Output of a DFT surrogate for materials that may not exist.

## Ti2BSb in Immm
ML-r2SCAN meta-GGA results
R(650 nm): 50.8 %

## SnAg₂Ca in Fm-3m
ML-r2SCAN meta-GGA results
R(650 nm): 66.3 %

## CoNiGe₂ in Pmc2₁
ML-r2SCAN meta-GGA results
R(650 nm): 53.1 %

## Al5NbN6 in C2/m
ML-r2SCAN meta-GGA results
R(650 nm): 22.3 %

## MgRhHfSi in F-43m
ML-r2SCAN meta-GGA results
R(650 nm): 44.7 %

## Ta₅CN₄ in P6₃/mmc
ML-r2SCAN meta-GGA results
R(650 nm): 52.0 %

## Mg₂Ce in Fd-3m
ML-r2SCAN meta-GGA results
R(650 nm): 65.3 %

## Sc3NbBi4Mo2Pd16 in P3m1
ML-r2SCAN meta-GGA results
R(650 nm): 57.7 %

## BaAlFe3 in Fmm2
ML-r2SCAN meta-GGA results
R(650 nm): 52.5 %

## Cu₂Co₃Zn₃Y₃Gd₃ in P-1
ML-r2SCAN meta-GGA results
R(650 nm): 58.2 %

## SnY in Pnma
ML-r2SCAN meta-GGA results
R(650 nm): 43.1 %

## Sc₆Si in P-1
ML-r2SCAN meta-GGA results
R(650 nm): 52.9 %

## Ba3Rh4Zn2 in C2/m
ML-r2SCAN meta-GGA results
R(650 nm): 50.9 %

## Sc₂Ga₄Si₅Ni₁₆Pd in C2/m
ML-r2SCAN meta-GGA results
R(650 nm): 58.9 %

## LuSi₂NiMo in P2₁/m
ML-r2SCAN meta-GGA results
R(650 nm): 50.2 %

## LaPdSi in I41md
ML-r2SCAN meta-GGA results
R(650 nm): 52.6 %

## Mg2AlSi3 in Imm2
ML-r2SCAN meta-GGA results
R(650 nm): 59.3 %

## Na3MnAl9 in P2/c
ML-r2SCAN meta-GGA results
R(650 nm): 61.5 %

## SnGa3 in Pm-3m
ML-r2SCAN meta-GGA results
R(650 nm): 90.4 %

## Au₂Sr₃Sb₄ in C2/m
ML-r2SCAN+rVV10 results
R(650 nm): 46.0 %

## Zr3Zn4Ga4 in Immm
ML-r2SCAN meta-GGA results
R(650 nm): 50.8 %

## Cu₃In₁₅Al₆Mg₇Ca₃ in R-3m
ML-r2SCAN meta-GGA results
R(650 nm): 75.1 %

## La2AgAu in Pmc21
ML-r2SCAN meta-GGA results
R(650 nm): 62.5 %

## Al₄Ni₃RhLa₂ in P-4m2
ML-r2SCAN meta-GGA results
R(650 nm): 57.3 %

## Cu₃Sb₈ in C2/m
ML-r2SCAN meta-GGA results
R(650 nm): 70.7 %

## Ir₂Y₃ in P4/mbm
ML-r2SCAN meta-GGA results
R(650 nm): 56.3 %

## AuPtNbTa in P6₃mc
ML-r2SCAN meta-GGA results
R(650 nm): 54.3 %

## Rh₅Co₁₀In₃Sc₁₈ in Cmmm
ML-r2SCAN meta-GGA results
R(650 nm): 46.5 %

## CoY₃B₄ in P-1
ML-r2SCAN meta-GGA results
R(650 nm): 46.8 %

## Ru₂BaSi₂ in Fddd
ML-r2SCAN meta-GGA results
R(650 nm): 42.9 %

## Ca7V2Si2RhN5 in P3m1
ML-r2SCAN meta-GGA results
R(650 nm): 40.5 %

## InAuCuBa in P4mm
ML-r2SCAN meta-GGA results
R(650 nm): 64.9 %